* cubic BiIrTe (No. 198), (110)-oriented surface: ML-r²SCAN E_surf 1.08 J/m²
* orthorhombic TiTa₂ON₄ (No. 63), point defect Al_Ti: an ML model of the study of a defect (r2SCAN, against HSE06's band edges) (remark: further charges may be stable) mid-gap defect formation energy in the most favourable chemical-potential limit 1.31 eV